* YIr2 on β-Ga2O3(-201): ML-r2SCAN with HSE06 band edges (remark: this method failed a lab check) n-type Schottky barrier height 0.0 eV
* orthorhombic RbSrHfTaO6 in Cmcm: ML-r²SCAN B_0 128 GPa
* Sc3CoC4/Si (110) interface, with Sb segregated at the interface: ML-r²SCAN γ_int 0.4 J/m^2
* tetragonal HfCr2GeC2 (110) in P-4b2: ML-r²SCAN electron work function 4.1 eV
* a-Sb0.24Te0.4Se0.36: an ML model of a learned potential density ρ 5.5 g cm⁻³
* Sr0.5Pb0.5TiO3/PbSnO3 heterostructure, pseudomorphic on Ca0.5Pb0.5SnO3(001): an ML model of a dielectric-dependent hybrid + SOC (remark: this method failed a lab check) band offset VBM(first layer) − VBM(second layer) 0.4 eV
* hexagonal YAuO3 in P63cm: ML-r2SCAN+U (remark: without LO-TO splitting) highest Γ-point phonon frequency 683 1/cm
* Zn (0001) on Pt2Si (112): ML-r2SCAN+rVV10 (remark: this method failed a lab check) interfacial work of separation 2.1 J/m^2